* Zr3TeCl7 [P3m1]: ML-HSE predicted VBM–CBM gap 1.2 eV
* Y8In7SbO24 [P-1]: ML-HSE predicted VBM–CBM gap 2.5 eV